According to ML-DFT-HSE06, the (31-1) surface of K3MoH3W2O12 (space group Cm) (from the bulk band edges) has an ionisation energy of 7.81 eV.
At the ML-r2SCAN with HSE06 band edges level, the Cl_S defect in tetragonal CaCuFS (space group P4/nmm) (at the allowed chemical potentials that minimize its formation energy) (remark: further charges may be stable) shows a defect formation energy with EF halfway between the VBM and CBM of 1.86 eV.
According to ML-r2SCAN+rVV10 with HSE06 band edges, Cu2O(110) on a Mg2NF(001) substrate has a valence band offset ΔEv (positive if lower in the substrate) of 0.73 eV.
According to ML-DFT-HSE06, rhombohedral CoZrF6 (cobalt hexafluorozirconate) (space group R-3) has an optical dielectric constant of 2.16.
According to ML-HSE06 with spin–orbit coupling, the junction between InAlAs (In content 50%) and Al0.5Ga0.5As0.75P0.25 grown on GaSb(001) (remark: this method failed a lab check) has a conduction band offset ΔEc (positive if lower in the first layer) of 0.04 eV.
At the ML-HSE06 with spin–orbit coupling level, Hg0.4375Mg0.5625Te/CdTe on CdTe(110) (remark: this method failed a lab check) shows a conduction band offset ΔEc (positive if lower in the first layer) of 0.09 eV.
According to ML-r2SCAN+rVV10, orthorhombic barium beryllium zinc arsenide (BaBeZnAs2) (space group Cmc2_1) has a modulus of rigidity (G) of 36.1 GPa.
At the ML-r2SCAN with HSE06 band edges level, Ti3Ga/diamond(001) (remark: this method failed a lab check) shows a Schottky barrier height for electrons of 3.64 eV.
At the ML-r2SCAN+U level, a neutral O vacancy in NiAlO(AsO4) (space group P-1) (O-rich) shows an E_f of 2.71 eV.
At the ML-DFT-r2SCAN level, the (110) surface of CaBi2Nb2O9 (space group Cmc21) shows an ionisation energy of 6.49 eV.
At the ML-r2SCAN+rVV10 with HSE06 band edges level, monolayer ZrSe2 in contact with Ta(111) (remark: this method failed a lab check) shows a Schottky barrier height for electrons of 0.41 eV.
At the ML-DFT-r2SCAN level, a triclinic MoO6Sb2(1 0 1) slab (space group P-1) shows a surface formation energy of 0.34 J m-2.